{"formula": "SnIrTe", "sg": "P21", "xc": "ML-r2SCAN meta-GGA", "mean electron mass [m_e]": 1.22}
{"formula": "KNaAgPO4", "sg": "Pmm2", "xc": "ML-r2SCAN meta-GGA", "mean electron mass [m_e]": 0.55}